Estimated by a model fitted to DFT

With ML-estimated r²SCAN+rVV10, we obtain for Co(100) (Fm-3m) on top of NiAs(10-11) (P63/mmc) a work of separation of 3.35 J/m².